{"formula": "Al5Hf7 intermetallic", "sg": "No. 164", "xc": "ML-DFT-r2SCAN", "plasma energy [eV]": 2.82}